Machine-learning estimates for real and hypothetical materials (not calculations).

| crystal | symmetry | system | method | remark | ε(0/-) − Ev [eV] |
|---|---|---|---|---|---|
| triclinic La3Mo4O16F | P-1 | point defect Sr_La | ML-DD-RSH-CAM | further charges may be stable | 2.09 |
| Ag2MgSnS4 | I-4 | N on S's site | ML-DFT-HSE06 | further charges may be stable | 0.77 |
| monoclinic chromium niobate | P2/c | point defect Nb_i | ML-DD-RSH-CAM | further charges may be stable | 4.09 |
| Ca7In2Te8S2 | P4/nbm | In on Te's site | ML-DD-RSH-CAM | further charges may be stable | 1.61 |